Estimated by a model fitted to DFT

At the ML-HSE06 level, a complex of F substituting for Si and an extra, interstitial N atom in 4H-SiC shows a pair binding energy at total charge -1 of 3.61 eV.

According to ML-estimated HSE06, Sr on Zr's site next to W on Zr's site in monoclinic ZrO2 has a binding energy for Sr_Zr(-2) + W_Zr(-1) → Sr_Zr–W_Zr(-3) of -0.23 eV.

At the surrogate HSE06 level, the N-on-O substitution adjacent to an empty O lattice site in monoclinic HfO2 (space group P21/c) shows a fixed-charge binding energy (q = +7) of -1.41 eV.

At the estimated HSE06 level, Nb on Si's site next to Pd on Si's site in Si-I shows a binding energy of the pair in charge state 0 of 1.05 eV.